ML estimates for possibly hypothetical materials.

Formula, Functional, Remark, Unrelaxed work of separation [J m⁻²]
largely disordered IrMg on amorphous HfO2, ML-r²SCAN, a learned potential made the glass, 3.8
Ti3Ni/Al2O3, ML-r²SCAN, a learned potential made the glass, 3.6
Ti3Os on amorphous SiO2, ML-r²SCAN, a learned potential made the glass, 3.0
crystalline NbTaC2 on amorphous ZrO2 with 7 O/nm² between them, ML-r²SCAN, a learned potential made the glass, 2.9